Estimates for ideal, clean interfaces

With ML-estimated r2SCAN+rVV10, we obtain for P63/mmc Ti2AlC(0001) on Pbcn W2C(010) a work of interfacial separation of 5.2 J/m2.

With ML-estimated r2SCAN+rVV10, we obtain for Pm-3m Fe4N(110) on P63/mmc MnBi(10-10) a work of interfacial separation of 2.4 J/m2.

With ML-estimated r2SCAN+rVV10, we obtain for a NbAu2(10-11)/hexagonal GaN(10-10) junction (remark: this method failed a lab check: work of separation) a work of interfacial separation of 2.2 J/m2.

With ML-estimated r2SCAN+rVV10, we obtain for a Na(110)/CdSnAs2(110) junction (remark: this method failed a lab check: work of separation) a work of interfacial separation of 1.2 J/m2.

With ML-estimated r2SCAN+rVV10, we obtain for a TaC(100)/AuZn(110) junction a work of interfacial separation of 1.8 J/m2.

Calculations on a TmIn3(110)/Pd3Te2(010) junction with ML-estimated r2SCAN+rVV10 yield a work of interfacial separation of 2.3 J/m2.

Calculations on a Cr2AlC(0001)/MgWO4(010) junction with ML-estimated r2SCAN+rVV10 (remark: this method failed a lab check: work of separation) yield a work of interfacial separation of 1.5 J/m2.

Calculations on a film of Zn(0001) on bixbyite-structured In2O3(110) with ML-estimated r2SCAN+rVV10 (remark: this method failed a lab check: a work of adhesion's change between two substrates) yield a work of separation (WoS) of 1.2 J/m2.

Calculations on an Ir(110)/SiS2(110) junction with ML-estimated r2SCAN+rVV10 (remark: this method failed a lab check: work of separation) yield a work of interfacial separation of 1.4 J/m2.

Calculations on I-43d Cu15Si4(110) on R-3m NaTlO2(10-14) with ML-estimated r2SCAN+rVV10 (remark: this method failed a lab check: work of separation) yield a work of interfacial separation of 1.4 J/m2.

With ML-estimated r2SCAN+rVV10, we obtain for a Nb5Si3(101)/Ti3Ge(101) junction a work of interfacial separation of 4.3 J/m2.

Calculations on a PrH2(110)/VB(111) junction with ML-estimated r2SCAN+rVV10 yield a work of interfacial separation of 2.1 J/m2.